Estimated by a model fitted to DFT

compound, method, remark, W_sep [J/m2]
Ti2AlC(0001) grown on KO(111), ML-predicted r²SCAN+rVV10, this method failed a lab check: work of separation, 0.44
BaAg5(10-10) grown on SrSn(010), ML-predicted r²SCAN+rVV10, -, 1.11
Al-ended 211 MAX-type Nb2AlC(0001) covered by Ir(001), ML-predicted r²SCAN+rVV10, "this method has passed no lab check, and failed one on pairs that react", 5.93
HfTe2(0001) grown on KHoS2(0001), ML-predicted r²SCAN+rVV10, this method failed a lab check: work of separation, 0.28
NiO(100) grown on Rh2S3(100), ML-predicted r²SCAN+rVV10, -, 0.92
GaAs(100) grown on ZnSnSb2(100), ML-predicted r²SCAN+rVV10, -, 1.45
Fm-3m CaS(100) on Fm-3m PbS(110), ML-predicted r²SCAN+rVV10, -, 0.56
P63/mmc Ta2AlC(0001) on P-43m Cu3VS4(110), ML-predicted r²SCAN+rVV10, this method failed a lab check: work of separation, 2.43
P4/mmm MnIr(110) on P63/mmc AuSn(0001), ML-predicted r²SCAN+rVV10, -, 2.99
KZnF3(110) grown on InGaAs2(001) [zincblende (100)], ML-predicted r²SCAN+rVV10, -, 0.5
TiO2(101) (rutile type) covered by Ba(110), ML-predicted r²SCAN+rVV10, this method failed a lab check: a work of adhesion's change between two substrates, 1.66
R-3m PtCoO2(11-20) on Pm-3m SrHg(110), ML-predicted r²SCAN+rVV10, -, 2.28
Nb5Se4(110) grown on GaF3(01-12), ML-predicted r²SCAN+rVV10, this method failed a lab check: work of separation, 0.62
TiO2(101) (rutile type) covered by Ni(001), ML-predicted r²SCAN+rVV10, this method failed a lab check: a work of adhesion's change between two substrates, 1.72
PaAs(100) grown on PtGe2(110), ML-predicted r²SCAN+rVV10, -, 1.72
Sb2S3(100) grown on RuAl2(001), ML-predicted r²SCAN+rVV10, -, 1.19